Output of a DFT surrogate for known or invented materials (not simulated directly).

amorphous silicon magnesium titanium oxynitride (Si0.6Mg0.34Ti0.06O1.4N0.173) by ML-HSE06 (remark: a learned potential made the glass) => estimated bandgap with tail states 3.94 eV
a-LaYAlOx (La:Y:Al = 65:23:12) by ML-r²SCAN (remark: a learned potential made the glass) => estimated bandgap with tail states 3.86 eV
amorphous aluminum strontium yttrium oxynitride (Al0.58Sr0.33Y0.09O0.724N0.407) by ML-HSE06 (remark: a learned potential made the glass) => estimated bandgap with tail states 3.28 eV
a-S0.48As0.31Sb0.21 by ML-r2SCAN+D3 (remark: a learned potential made the glass) => estimated band gap (tail states excluded) 1.72 eV
amorphous Sb38Ga9As11Se42 by ML-HSE06 (remark: a learned potential made the glass) => estimated band gap (tail states excluded) 1.60 eV
a-Sb0.4Ga0.34Se0.26 by ML-r2SCAN+D3 (remark: a learned potential made the glass) => estimated band gap (tail states excluded) 1.30 eV
a-Se0.54Te0.21Sb0.16La0.06As0.03 by ML-r2SCAN+D3 (remark: a learned potential made the glass) => estimated band gap (tail states excluded) 1.16 eV
a-Te0.37Sb0.29Ge0.18S0.16 by ML-r2SCAN+D3 (remark: a learned potential made the glass) => estimated band gap (tail states excluded) 1.12 eV
a-Si0.68Y0.29Al0.03Ox by ML-r²SCAN (remark: a learned potential made the glass) => estimated bandgap with tail states 4.73 eV
a-Mg0.51Si0.27Sc0.22Ox by ML-HSE06 (remark: a learned potential made the glass) => estimated bandgap with tail states 5.30 eV
a-Si0.88Sc0.12Ox by ML-HSE06 (remark: a learned potential made the glass) => estimated bandgap with tail states 6.01 eV
amorphous Sb17As6S77 by ML-HSE06 (remark: a learned potential made the glass) => estimated band gap (tail states excluded) 2.18 eV